Surrogate-model predictions for materials that may not exist:

When BaGe3O9TlY in No. 9 is calculated with ML-r²SCAN, the compression modulus is 65 GPa. We ran ML-PBEsol on HfS3Zr in No. 12 and found that its compression modulus is 92 GPa.